# ML estimates

ML-r2SCAN+rVV10 run on HfP2S7 (space group I4/mcm, no. 140) finished: effective hole mass for density of states calculations = 3.3 m_e
ML-r2SCAN run on Cs2SO4 (caesium sulphate) (space group Ama2, no. 40) finished: effective hole mass for density of states calculations = 13 m_e
ML-r2SCAN+U+rVV10 run on CaRe2O8 (space group C2/m) finished: effective hole mass for density of states calculations = 9 m_e
ML-r2SCAN+rVV10 run on Na4Mg6SiGeAs8 (space group C2, no. 5) finished: effective hole mass for density of states calculations = 1.7 m_e
ML-r2SCAN run on Li8NbFeSb2O12 (space group Pm, no. 6) finished: effective hole mass for density of states calculations = 8 m_e
ML-r2SCAN+rVV10 run on CsSb2Cl7 (space group P-1, no. 2) finished: effective hole mass for density of states calculations = 6 m_e
ML-r2SCAN run on Li2HfO3 (space group Cmme) finished: effective hole mass for density of states calculations = 3.0 m_e
ML-r2SCAN run on Ra3Y2WO9 (space group P-3m1, no. 164) finished: effective hole mass for density of states calculations = 7 m_e
ML-r2SCAN+rVV10 run on Cu2HgCl4 (space group I-42m, no. 121) finished: effective hole mass for density of states calculations = 6 m_e
ML-r2SCAN+rVV10 run on Tl2TiI2Br4 (space group C2/m) finished: effective hole mass for density of states calculations = 2.0 m_e
ML-r2SCAN+rVV10 run on XeKO3F (space group P21/c) finished: effective hole mass for density of states calculations = 13 m_e
ML-r2SCAN+rVV10 run on Rb2GeOSe2 (space group C2/m, no. 12) finished: effective hole mass for density of states calculations = 4 m_e
ML-r2SCAN run on LiBa2TcO6 (space group Fm-3m, no. 225) finished: effective hole mass for density of states calculations = 10 m_e
ML-r2SCAN run on Tl2RbZrOF5 (space group I4mm, no. 107) finished: effective hole mass for density of states calculations = 5 m_e
ML-r2SCAN run on Li3Bi2YTe6 (space group C2/m) finished: effective hole mass for density of states calculations = 1.0 m_e
ML-r2SCAN+U+rVV10 run on Fr8Li4MoS3I24 (space group Imm2, no. 44) finished: effective hole mass for density of states calculations = 2.9 m_e
ML-r2SCAN run on Cu2Ca11O13 (space group C2/m) finished: effective hole mass for density of states calculations = 11 m_e
ML-r2SCAN run on VO(NbO4) (space group C2/c, no. 15) finished: effective hole mass for density of states calculations = 5 m_e
ML-r2SCAN+rVV10 run on CaGaRhO4 (space group Pnma, no. 62) finished: effective hole mass for density of states calculations = 6 m_e
ML-r2SCAN run on RaSO4 (space group Cmcm, no. 63) finished: effective hole mass for density of states calculations = 8 m_e
ML-r2SCAN+rVV10 run on LaSAt (space group R-3m, no. 166) finished: effective hole mass for density of states calculations = 1.6 m_e
ML-r2SCAN+rVV10 run on Li2NaLuI6 (space group Fm-3m) finished: effective hole mass for density of states calculations = 4 m_e
ML-r2SCAN+U run on NiHgP2O7 (space group C2, no. 5) finished: effective hole mass for density of states calculations = 5 m_e
ML-r2SCAN run on Ca6Y2Fe3Sb4O23 (space group C2/m, no. 12) finished: effective hole mass for density of states calculations = 5 m_e